Estimated by a model fitted to DFT

Pm-3n V3Ge(110) on Pnma SnSe(100) | estimated r2SCAN+rVV10 (remark: this method failed a lab check: work of separation) | work of separation (WoS) 2.5 J/m²
perovskite Ti₃AlC(110)/L10 NbIr(100) | estimated r2SCAN+rVV10 | work of separation (WoS) 5.7 J/m²
hexagonal carbon(0001)/tetragonal calcium peroxide (001) | estimated r2SCAN+rVV10 (remark: this method failed a lab check: work of separation) | work of separation (WoS) 0.3 J/m²
P-421c Pd4S(100) on Pm-3m Pd3Sn(110) | estimated r2SCAN+rVV10 | work of separation (WoS) 3 J/m²